Estimates, from a fitted model

For each compound: ML-estimated band gap [eV]; ML-estimated enthalpy of formation [eV per atom]; ML-estimated Debye temperature θ_D [K]; ML-estimated static dielectric constant; ML-estimated thermal conductivity [W/(m K)]
BiSbTe0.03Se2.97 = 0.79, -0.27, 170, 105, 0.58
Li2MoO6Ti = 3.18, -2.54, 520, 24.1, 2.84
Ba0.8415Ca0.1485Mn0.98Cu2.05Se4 = 0.85, -0.88, 210, 12.5, 0.98
K3La6BrO10 = 4.83, -3.24, 310, 17.5, 1.59
Yb3NbOF12 = 4.59, -3.92, 340, 10.5, 1.58
MnSi2(ON)2 = 4.40, -1.97, 670, 8.1, 8.3
Cu2RhSe8 = 0.77, -0.23, 240, 16.5, 1.49
Tm3Al2BiO9 = 3.76, -3.25, 440, 28.7, 2.14
SnSe1.95S0.05 = 1.21, -0.42, 180, 17.5, 4.41
Ge0.2Te0.7Pb0.3Se0.8 = 0.78, -0.23, 160, 46.1, 0.57
Ga1.8B0.2O3 = 4.93, -2.29, 530, 10.6, 4.44
SmFeS3 = 0.74, -1.48, 310, 22.1, 1.54
Sc(CuS)3 = 1.14, -0.96, 320, 16.5, 1.46
ZnAlGaO4 = 5.49, -2.64, 640, 9.4, 8.1
Sr8.007Ge2.003Si0.04Bi7.949Se24 = 0.71, -1.05, 190, 52, 0.457
Ca0.5Cd2.5As2 = 0.44, -0.42, 220, 24.9, 1.73